Approximate values from a learned model for known or invented materials (not calculations)

Hg2CdTe3 (Cmc21), Te on Hg's site, in the growth that favours it most
functional: ML-r2SCAN+rVV10 with HSE06 band edges
remark: further charges may be stable
formation energy (E_F = E_g/2): 1.23 eV

Mg5Te4Se (#156), V_Se center, under the most favorable growth conditions for the defect
functional: ML-r2SCAN+rVV10 with HSE06 band edges
remark: further charges may be stable
formation energy (E_F = E_g/2): 1.28 eV

KPtAtO6 (#149), Pt_K center, under the most favorable growth conditions for the defect
functional: ML-r2SCAN with HSE06 band edges
remark: further charges may be stable
formation energy (E_F = E_g/2): 3.20 eV

SrZn2O3 (Immm), Br on O's site, in the growth that favours it most
functional: ML-r2SCAN with HSE06 band edges
remark: further charges may be stable
formation energy (E_F = E_g/2): 1.84 eV

Li2TaNbO6 (#146), Ti_Ta center, under the most favorable growth conditions for the defect
functional: ML-r2SCAN with HSE06 band edges
remark: further charges may be stable
formation energy (E_F = E_g/2): 0.43 eV

CdPa2PuO8 (I-4m2), Pa on Pu's site, in the growth that favours it most
functional: ML-r2SCAN with HSE06 band edges
remark: further charges may be stable
formation energy (E_F = E_g/2): 0.02 eV

Ag2CdSnSeS3 (#8), Ni_Ag center
functional: an ML model of the study of a defect (r2SCAN+rVV10, against HSE06's band edges)
remark: further charges may be stable
mid-gap defect formation energy in the most favourable chemical-potential limit: 0.67 eV

CaCd(CO3)2 (R-3), F on O's site, in the growth that favours it most
functional: ML-r2SCAN with HSE06 band edges
remark: further charges may be stable
formation energy (E_F = E_g/2): 1.85 eV

α-Ge3N4, H_i center, under the most favorable growth conditions for the defect
functional: ML-r2SCAN with HSE06 band edges
remark: further charges may be stable
formation energy (E_F = E_g/2): 0.76 eV

HfS2 (#164), Li_i center, under the most favorable growth conditions for the defect
functional: ML-r2SCAN+rVV10 with HSE06 band edges
remark: further charges may be stable
formation energy (E_F = E_g/2): -0.78 eV

GeS2 (#142), Sb_S center, under the most favorable growth conditions for the defect
functional: ML-r2SCAN+rVV10 with HSE06 band edges
remark: further charges may be stable
formation energy (E_F = E_g/2): 1.63 eV

Au6As4S9 (#1), H_i center, under the most favorable growth conditions for the defect
functional: ML-r2SCAN with HSE06 band edges
remark: further charges may be stable
formation energy (E_F = E_g/2): 1.09 eV

Cu2ZnGeSe2S2 (Pmn21), F on S's site, in the growth that favours it most
functional: ML-r2SCAN with HSE06 band edges
remark: further charges may be stable
formation energy (E_F = E_g/2): 1.55 eV

Ba2CdSb2 (Ibam), Ba vacancy, in the growth that favours it most
functional: ML-r2SCAN+rVV10 with HSE06 band edges
remark: further charges may be stable
formation energy (E_F = E_g/2): 1.20 eV

Lu2O2(O2) (C2/m), interstitial B
functional: an ML model of the study of a defect (r2SCAN, against HSE06's band edges)
remark: further charges may be stable
mid-gap defect formation energy in the most favourable chemical-potential limit: 3.64 eV

beta-SnB4O7, Fe_Sn center, under the most favorable growth conditions for the defect
functional: ML-r2SCAN with HSE06 band edges
remark: further charges may be stable
formation energy (E_F = E_g/2): 1.25 eV